A fitted model's guesses for materials that may not exist.

Calculations on the InGaAs (In content 50%)/AlAsSb (Sb content 93.75%) interface, (001) orientation, at the in-plane lattice constant of GaSb with ML-HSE06 with spin–orbit coupling (remark: this method failed a lab check) yield a hole barrier from In0.5Ga0.5As into AlAs0.0625Sb0.9375 of 0.02 eV.
With ML-r2SCAN meta-GGA, we obtain for the (100) surface of CdSe in F-43m an E_ads(H) from r2SCAN of 1.15 eV.
With ML-HSE06 with spin–orbit coupling, we obtain for GaAs0.375Sb0.625/AlP0.6875Sb0.3125 on ZnSe(001) (remark: this method failed a lab check) an electron barrier from GaAs0.375Sb0.625 into AlP0.6875Sb0.3125 of -0.30 eV.
With ML-RPBE, we obtain for the (11-20) surface plane of Mg2N2Zr in P-3m1 a ΔE_H (RPBE) of -0.59 eV.